ML-r2SCAN gives La₃Hf₂Pd₁₀Pt₅ (No. 11) a modulus of rigidity of 55 GPa.